A fitted model's guesses:

compound  symmetry  case  theory  surface energy [J/m^2]
InAlN2  R3m  (11-20) surface  ML-r2SCAN  1.65
CdFe2O4  Pnma  (101) surface  ML-r2SCAN  1.23
Sb6Ga5  Cm  (601) slab  ML-r2SCAN  0.49
TaS2F2  P-1  (001) slab  ML-r²SCAN+rVV10  0.15
Al3Co2Fe  P4/mmm  (201) slab  ML-r2SCAN  2.46
AuCu3Y2  Imm2  (010) slab  ML-r2SCAN  1.29
Au5Pd6Fe  Cmmm  (110) slab  ML-r2SCAN  1.46
Re2WTi  Fm-3m  (100) slab  ML-r2SCAN  3.73